Estimates, from a fitted model

Columns: ML-estimated band gap [electron-volts]; ML-estimated atomic volume Ω [Å³]; ML-estimated formation enthalpy [eV/atom]
MoO4Pd is 1.55 13.58 -1.49
Er2O5Sr2 is 5.41 15.46 -3.57
NaTa3Te4O16 is 4.03 14.70 -2.06
KLaSe1.92Te0.08 [R-3m] is 2.99 32.0 -2.01
Sr2ScSb0.25Mn0.75O6 is 1.90 12.46 -3.00
Hg2As0.96Bi1.04S5 is 1.81 24.1 -0.26
Ba2GaVO6 is 2.93 14.74 -2.85
Gd2Si1.98Sn0.02O7 is 6.48 12.39 -3.53